Calculated results with some random noise added

approximate HSE predicts that a vacancy–hydrogen defect pair (V_Ge–H_i) in rutile GeO2 (remark: the host may rearrange around v_Ge–H_i(0); v_Ge–H_i can rearrange into a lower defect) has a transition level below conduction band (0/-2) of 2.1 eV.

approximate HSE predicts that an aluminum–nitrogen defect pair (AlHf–NO) in ordered Hf0.5Zr0.5O2 (space group #7) (an ordered alloy) (remark: Al_Hf–N_O(+4) has rearranged away from the named sites) has a transition level below conduction band (+4/+3) of 4.48 eV.

approximate HSE predicts that an arsenic–arsenic defect pair (AsB–AsB) in c-BAs has a transition level below conduction band (+1/0) of 0.84 eV.

approximate HSE predicts that F on O's site next to interstitial H in θ-Al2O3 (space group C2/m) has a transition level below conduction band (+2/0) of 2.93 eV.

approximate HSE gives the oxygen vacancy (VO) in α-BeO (remark: some electrons of v_O(-4) may be the host's own; v_O(-4) has rearranged away from the named sites; v_O(-4) may not be converged; the host may rearrange around v_O(-4)) a transition level below conduction band (-2/-4) of 0.96 eV.

approximate HSE gives a germanium–vacancy defect pair (GeGa–VN) in alpha-GaN a transition level below conduction band (+2/+1) of 0.85 eV.

approximate HSE gives a zirconium–vacancy defect pair (ZrY–VO) in cubic Y2O3 a transition level below conduction band (+3/+2) of 2.78 eV.

approximate HSE predicts that interstitial H in BN (space group F-43m) has a transition level below conduction band (0/-1) of 2.1 eV.

approximate HSE gives Al on Zn's site next to N on O's site in InGaZnO4 (space group P2/m) (an ordered alloy) (remark: Al_Zn–N_O(+5) has rearranged away from the named sites; Al_Zn–N_O(+5) may not be converged; the host may rearrange around Al_Zn–N_O(+5)) a transition level below conduction band (+5/+1) of 2.12 eV.

approximate HSE gives an aluminum–aluminum defect pair (AlHf–AlHf) in HfO2 (space group #29) (remark: the host may rearrange around Al_Hf–Al_Hf(0)) a transition level below conduction band (0/-2) of 4.58 eV.

approximate HSE gives a scandium–scandium defect pair (ScSi–ScSi) in 4H-SiC a transition level below conduction band (-1/-2) of 2.51 eV.

approximate HSE gives a silicon–vacancy defect pair (SiIn–VAs) in CuAu-I ordered In0.5Ga0.5As (an ordered alloy) (remark: the host may rearrange around Si_In–v_As(0)) a transition level below conduction band (+2/0) of 0.01 eV.